Machine-learning estimates, not calculations

osmium (101̄0) [P6₃/mmc]/holmium nitride (100) [Fm3̄m] junction | estimated r²SCAN+rVV10 (remark: this method failed a lab check: work of separation) | work per unit area to separate the interface into two free surfaces: 2.7 J/m^2